Estimates, from a fitted model

ML-estimated band gap energy [eV]
Nb1.44Ta7.56VO25 3.53
LaNbO5Sr 4.05
K4MgSe6Si2 2.96
CaH3Na 4.75
CdCsS3Tm 3.22
Cl5Rb3Sr 7.59
Ca0.68Sn0.32Se 1.82
AgS2Sc 2.07